Task: estimate the ML-r2SCAN+rVV10 result for LiCrSb2S7 (C2).
Answer: energy separation to the next conduction band of the same spin 0.15 eV